Q: What does ML-r²SCAN with HSE06 band edges give for Se-site F in Mg6SeS5 (C2/m) (remark: further charges may be stable)?
A: The (+1/0) CTL above the VBM is 3.44 eV.

Q: What does ML-HSE06 give for In-site Ti in indium telluride (In2Te3) (I4_1/amd) (remark: further charges may be stable)?
A: The (+1/0) CTL above the VBM is 0.17 eV.

Task: estimate the ML-r²SCAN with HSE06 band edges result for interstitial Li in YN (Fm-3m) (remark: further charges may be stable).
Answer: (+1/0) CTL above the VBM 1.06 eV

Q: What does ML-HSE06 give for La-site vanadium in LaOF (R-3m) (remark: further charges may be stable)?
A: The (+1/0) CTL above the VBM is 3.14 eV.

Q: What does ML-HSE06 give for K-site Ba in potassium cobalt oxide (K10Co4O9) (P1) (remark: further charges may be stable)?
A: The (+1/0) CTL above the VBM is 2.69 eV.

Q: What does ML-r²SCAN with HSE06 band edges give for interstitial Li in LiVO3 (P-1) (remark: further charges may be stable)?
A: The (+1/0) CTL above the VBM is 3.41 eV.

Q: What does ML-r²SCAN with HSE06 band edges give for a H interstitial defect in Ga3ZnON3 (P1) (remark: further charges may be stable)?
A: The (+1/0) CTL above the VBM is 2.60 eV.

Q: What does ML-r²SCAN+rVV10 with HSE06 band edges give for P on S's site in InSiS3 (C2/m) (remark: further charges may be stable)?
A: The (+1/0) CTL above the VBM is 0.63 eV.

Task: estimate the ML-HSE06 result for Cu-site Si in copper chromium hafnium selenide (CuCrHfSe4) (Imma) (remark: further charges may be stable).
Answer: (+1/0) CTL above the VBM 0.82 eV

Task: estimate the ML-HSE06 result for O on As's site in LiAsSe2 (Cc) (remark: further charges may be stable).
Answer: (+1/0) CTL above the VBM 0.36 eV

Task: estimate the ML-r²SCAN with HSE06 band edges result for F on S's site in AgBi2InS5 (Cmc21) (remark: further charges may be stable).
Answer: (+1/0) CTL above the VBM 1.61 eV

Q: What does ML-r²SCAN with HSE06 band edges give for Ta on Li's site in Li5TaO5 (C2/m) (remark: further charges may be stable)?
A: The (+1/0) CTL above the VBM is 4.57 eV.